Estimates for ideal, clean interfaces

[estimated r2SCAN+rVV10] trigonal BaMg2P2(0001) with a face-centered cubic Rh(100) overlayer (remark: this method failed a lab check: work of separation): ideal work of separation (W_sep) = 2.81 J/m²